ML-r²SCAN+rVV10 gives monolayer SnS on RuO2(110) an ideal work of separation (unrelaxed) of 1.90 J m-2. ML-r²SCAN+rVV10 gives single-layer HfSe2 in contact with VS2 an ideal work of separation (unrelaxed) of 0.27 J m-2. ML-r²SCAN+rVV10 gives single-layer ZrSe3 in contact with Sn(101) an ideal work of separation (unrelaxed) of 0.73 J m-2. ML-r²SCAN+rVV10 gives single-layer PtTe2 in contact with ZrSiS an ideal work of separation (unrelaxed) of 0.33 J m-2. ML-r²SCAN+rVV10 predicts that single-layer WSe2 in contact with CuZn(110) has an ideal work of separation (unrelaxed) of 0.56 J m-2. ML-r²SCAN+rVV10 predicts that single-layer antimonene in contact with Mo(111) has an ideal work of separation (unrelaxed) of 4.08 J m-2. ML-r²SCAN+rVV10 gives single-layer SnSe2 in contact with Al(110) an ideal work of separation (unrelaxed) of 5.99 J m-2. ML-r²SCAN+rVV10 gives single-layer HfSe2 in contact with Ta(110) an ideal work of separation (unrelaxed) of 1.86 J m-2. ML-r²SCAN+rVV10 gives single-layer HfS2 in contact with PdBi2 an ideal work of separation (unrelaxed) of 0.41 J m-2. ML-r²SCAN+rVV10 predicts that single-layer GaTe in contact with Pd(111) has an ideal work of separation (unrelaxed) of 1.44 J m-2. ML-r²SCAN+rVV10 gives single-layer SnO in contact with 1T-TaS2 an ideal work of separation (unrelaxed) of 0.24 J m-2. ML-r²SCAN+rVV10 predicts that single-layer ZrSe2 in contact with Zr(0001) has an ideal work of separation (unrelaxed) of 2.46 J m-2. ML-r²SCAN+rVV10 gives single-layer Sb2Te3 in contact with Sc(0001) an ideal work of separation (unrelaxed) of 4.09 J m-2. ML-r²SCAN+rVV10 gives monolayer h-BN on Nb(110) an ideal work of separation (unrelaxed) of 1.01 J m-2. ML-r²SCAN+rVV10 predicts that monolayer Bi2Te3 on Ir(111) has an ideal work of separation (unrelaxed) of 1.63 J m-2. ML-r²SCAN+rVV10 predicts that monolayer PdSe2 on TiC(100) has an ideal work of separation (unrelaxed) of 0.98 J m-2. ML-r²SCAN+rVV10 predicts that monolayer SnSe on Mo(110) has an ideal work of separation (unrelaxed) of 3.83 J m-2. ML-r²SCAN+rVV10 gives single-layer GaSe in contact with PdTe2 an ideal work of separation (unrelaxed) of 0.25 J m-2. ML-r²SCAN+rVV10 predicts that single-layer WSSe (Se side down) in contact with Tl(10-10) has an ideal work of separation (unrelaxed) of 0.37 J m-2. ML-r²SCAN+rVV10 gives monolayer InSe on Ti3C2Cl2 an ideal work of separation (unrelaxed) of 0.22 J m-2. ML-r²SCAN+rVV10 predicts that single-layer GaSe in contact with Td-MoTe2 has an ideal work of separation (unrelaxed) of 0.23 J m-2. ML-r²SCAN+rVV10 gives monolayer GeS on Cu(110) an ideal work of separation (unrelaxed) of 1.72 J m-2. ML-r²SCAN+rVV10 predicts that single-layer phosphorene in contact with Pt3Sn(111) has an ideal work of separation (unrelaxed) of 2.09 J m-2. ML-r²SCAN+rVV10 gives single-layer ZrNCl in contact with WSi2(110) an ideal work of separation (unrelaxed) of 0.38 J m-2.